{"formula": "orthorhombic calcium lead titanium sulfide CaPbTi2S6", "sg": "Amm2", "case": "neutral S vacancy, S-rich conditions", "xc": "ML-DFT (r2SCAN)", "energy of formation [eV]": 1.69}
{"formula": "cubic scandium arsenide ScAs", "sg": "F-43m", "case": "neutral As vacancy, As-rich conditions", "xc": "ML-DFT (r2SCAN)", "energy of formation [eV]": 4.20}
{"formula": "orthorhombic yttrium chromium selenide YCrSe3", "sg": "Pnma", "case": "neutral Cr vacancy, Cr-rich conditions", "xc": "ML-r²SCAN+rVV10", "energy of formation [eV]": 3.33}
{"formula": "tetragonal Ag4 Cd1 O8 Si2 Zn1", "sg": "I-42m", "case": "neutral Ag vacancy, Ag-rich conditions", "xc": "ML-r²SCAN+rVV10", "energy of formation [eV]": 0.65}
{"formula": "Bi4O5F2", "sg": "P21", "case": "neutral F vacancy, F-rich", "xc": "ML-DFT (r2SCAN)", "energy of formation [eV]": 4.36}
{"formula": "monoclinic lithium hafnium oxide Li2Hf5O11", "sg": "C2/m", "case": "neutral O vacancy, O-rich conditions", "xc": "ML-DFT (r2SCAN)", "energy of formation [eV]": 6.46}
{"formula": "Al3Mg3N", "sg": "Fd-3m", "case": "neutral N vacancy, N-rich", "xc": "ML-DFT (r2SCAN)", "energy of formation [eV]": 3.03}
{"formula": "monoclinic barium vanadium oxide BaV4O9", "sg": "P2/c", "case": "neutral Ba vacancy, Ba-rich conditions", "xc": "ML-r²SCAN+U", "energy of formation [eV]": 7.59}